Machine-learning estimates, not calculations

According to ML-estimated r²SCAN+rVV10, cubic CsH(100) with a cubic CdTe(110) overlayer has an interface separation energy of 0.24 J/m^2.
At the ML-estimated r²SCAN+rVV10 level, cubic K$_{2}$PdCl$_{6}$(111) with a rhombohedral Ba$_{3}$Nb$_{2}$O$_{8}$(0001) overlayer shows an interface separation energy of 0.41 J/m^2.
According to ML-estimated r²SCAN+rVV10, rhombohedral NiCl$_{2}$(0001) with a rhombohedral PtCoO$_{2}$(0001) overlayer (remark: this method failed a lab check: work of separation) has an interface separation energy of 0.86 J/m^2.
According to ML-estimated r²SCAN+rVV10, orthorhombic Cu$_{2}$CdSiS$_{4}$(010) with a trigonal Mg$_{3}$Nb$_{6}$O$_{11}$(10-10) overlayer has an interface separation energy of 1.09 J/m^2.
At the ML-estimated r²SCAN+rVV10 level, cubic Fe$_{3}$Si(111) with a tetragonal NbAs(101) overlayer shows an interface separation energy of 3.62 J/m^2.
At the ML-estimated r²SCAN+rVV10 level, Pnma Ni2Si(100) on I4/m Nb5Te4(100) shows an interface separation energy of 1.25 J/m^2.
At the ML-estimated r²SCAN+rVV10 level, orthorhombic WTe$_{2}$(001) with an orthorhombic Zr$_{3}$AlN(010) overlayer shows an interface separation energy of 2 J/m^2.
According to ML-estimated r²SCAN+rVV10, F-43m InSb(111)A on R-3 CaSnO3(0001) has an interface separation energy of 0.73 J/m^2.
At the ML-estimated r²SCAN+rVV10 level, P4132 Mo3Al2C(100) on Pm-3m Sc3InN(100) shows an interface separation energy of 3.92 J/m^2.
At the ML-estimated r²SCAN+rVV10 level, rhombohedral NaInSe$_{2}$(10-14) with a hexagonal Hf$_{5}$Al$_{3}$N(10-10) overlayer (remark: this method failed a lab check: work of separation) shows an interface separation energy of 1.69 J/m^2.
According to ML-estimated r²SCAN+rVV10, cubic ScB$_{12}$(100) with a cubic RuAl(100) overlayer has an interface separation energy of 5.82 J/m^2.
According to ML-estimated r²SCAN+rVV10, rhombohedral RbLaSe$_{2}$(0001) with a rhombohedral Bi$_{2}$GeTe$_{4}$(0001) overlayer has an interface separation energy of 0.24 J/m^2.
According to ML-estimated r²SCAN+rVV10, R-3m Ba3Nb2O8(0001) on Fm-3m Li2S(111) has an interface separation energy of 0.76 J/m^2.
According to ML-estimated r²SCAN+rVV10, Ni(001) on top of C(0001) (graphite type) (remark: this method failed its lab check) has a work of interfacial separation per unit area of 0.63 J/m^2.
At the ML-estimated r²SCAN+rVV10 level, trigonal CaMg$_{2}$N$_{2}$(0001) with a cubic PbSe(100) overlayer shows an interface separation energy of 0.7 J/m^2.
According to ML-estimated r²SCAN+rVV10, cubic BeS(110) with a cubic Ca$_{3}$SnO(110) overlayer has an interface separation energy of 0.58 J/m^2.